Machine-learning estimates, not calculations

formula; theory; remark; interfacial work of separation [J/m^2]
Im-3m Li(110)/Pm-3m ThRh3(110) junction; ML-predicted r2SCAN+rVV10; -; 2.73
Fm-3m AgCl(100) on Pnnm OsAs2(101); ML-predicted r2SCAN+rVV10; -; 1
P-3m1 Tm2O2S(0001) on F-43m AgI(110); ML-predicted r2SCAN+rVV10; -; 0.33
Pm-3m HoMg(110)/Fm-3m Pb(111) junction; ML-predicted r2SCAN+rVV10; -; 1.57
Im-3m Cs(110)/R-3m Sr2NI(10-14) junction; ML-predicted r2SCAN+rVV10; this method failed a lab check: work of separation; 0.23
P-4m2 InGaP2(100) [zincblende (110)]/I4/mmm Dy2O2Te(103) junction; ML-predicted r2SCAN+rVV10; -; 0.76
P63/mmc Ta2AlC(0001) on Pbca PdSe2(001); ML-predicted r2SCAN+rVV10; this method failed a lab check: work of separation; 3.11
I4/mmm Rb2HgO2(001)/Pbam PbZrO3(100) junction; ML-predicted r2SCAN+rVV10; -; 0.82
P6/mmm LaGa2(10-12)/P21/m ZrTe3(001) junction; ML-predicted r2SCAN+rVV10; -; 1.32
P4/mmm TiAlN2(110) [rock salt (100)]/Fm-3m GeTe(100) junction; ML-predicted r2SCAN+rVV10; this method failed a lab check: work of separation; 1.26
R-3m RbPrSe2(10-11)/Pnma Ca2GeO4(100) junction; ML-predicted r2SCAN+rVV10; -; 0.74
Au(111) on Ni2B(112) (CuAl2 structure); ML-predicted r2SCAN+rVV10; this method has passed no lab check, and failed one on pairs that react; 3.13
P63mc GaN(0001)B/Fd-3m Ge(111) junction; ML-predicted r2SCAN+rVV10; -; 1.69
I-4 Zr3Te(110) on F-43m CdS(110); ML-predicted r2SCAN+rVV10; this method failed a lab check: work of separation; 2.99
F-43m GaAs(100)/Pm-3m KMgF3(110) junction; ML-predicted r2SCAN+rVV10; -; 0.46
P42/mnm SnO2(110)/Fm-3m Li2S(110) junction; ML-predicted r2SCAN+rVV10; -; 0.88
I4/mcm TiSb2(110) on R-3m Ti5Al2C3(0001); ML-predicted r2SCAN+rVV10; -; 3.15
Fd-3m Si(111) on C2/m ZnV2O6(001); ML-predicted r2SCAN+rVV10; -; 1.52
Pnma SrHfO3(001)/P21/c XeF4(10-2) junction; ML-predicted r2SCAN+rVV10; -; 2.62
Fd-3m YRh2(100)/Pm-3m ZrRh3(110) junction; ML-predicted r2SCAN+rVV10; -; 3.86
Cmcm YSi(010) on P-3c1 Mg4Ta2O9(0001); ML-predicted r2SCAN+rVV10; this method failed a lab check: work of separation; 1.27
P4/nmm Ta2Se(001)/Cmce KO(111) junction; ML-predicted r2SCAN+rVV10; this method failed a lab check: work of separation; 0.3
P42/m La2Pd2O5(100)/P63/mmc TlInS2(0001) junction; ML-predicted r2SCAN+rVV10; -; 0.47
P21/m MoTe2(001) on P-3m1 Ta2C(10-10); ML-predicted r2SCAN+rVV10; -; 1.91